A fitted model's guesses (not simulated directly)

At the ML-HSE06 hybrid DFT level, a-S$_{0.31}$Se$_{0.26}$Ga$_{0.16}$Te$_{0.16}$As$_{0.11}$ (remark: a learned potential made the glass) shows a predicted gap without tail states of 1.7 eV.